ML estimates for real and hypothetical materials.

With ML-HSE06 hybrid DFT, we obtain for Mg replacing Cu (MgCu) in BeCu₂Se₄Sn [I-4] (remark: further charges may be stable) a (1+/0) charge transition level above the VBM of 1.19 eV.

With ML-r2SCAN+rVV10 with HSE06 band edges, we obtain for Hf replacing Te (HfTe) in germanium telluride [R3m] (remark: further charges may be stable) a (1+/0) charge transition level above the VBM of 0.20 eV.

Calculations on Mn replacing Mg (MnMg) in double perovskite lanthanum magnesium titanate with ML-r2SCAN with HSE06 band edges (remark: further charges may be stable) yield a (1+/0) charge transition level above the VBM of 3.06 eV.

Calculations on Si on Ga's site in InGa2Sb3 [Cc] with ML-HSE06 hybrid DFT (remark: further charges may be stable) yield a (1+/0) charge transition level above the VBM of 0.67 eV.

Calculations on a Sr-on-Zn antisite defect (SrZn) in As₂O₈SrZn₂ [P2₁/c] with ML-r2SCAN with HSE06 band edges (remark: further charges may be stable) yield a (1+/0) charge transition level above the VBM of 1.10 eV.

Calculations on a Ba-on-Zn antisite defect (BaZn) in Ba₂O₃Zn [Pnma] with ML-DD-RSH-CAM (remark: further charges may be stable) yield a (1+/0) charge transition level above the VBM of 1.40 eV.

With ML-DD-RSH-CAM, we obtain for As on Sb's site in GeSiSb2As2 [Pbam] (remark: further charges may be stable) a (1+/0) charge transition level above the VBM of 0.01 eV.

Calculations on Sn replacing In (SnIn) in As₈Ca₃Ga₂In₄Si [P312] with ML-HSE06 hybrid DFT (remark: further charges may be stable) yield a (1+/0) charge transition level above the VBM of 0.70 eV.